Estimates from a network trained on simulations (not first-principles results)

According to ML-r²SCAN+rVV10 with HSE06 band edges, R-3 CaSnO3(0001) on Fm-3m GeTe(100), fit 2 has a valence offset (film less substrate) of -2.49 eV.
At the ML-r²SCAN+rVV10 with HSE06 band edges level, SiO2(01-11) [P3221] grown on ZnRh2O4(110) [Fd-3m], fit 2 shows a valence offset (film less substrate) of -2.48 eV.